A fitted model's guesses (not simulated directly).

ML-r²SCAN gives the zirconium tantalum chromium carbide Zr7Ta8CrC16 (space group #2) an enthalpy of formation of -0.78 eV atom⁻¹.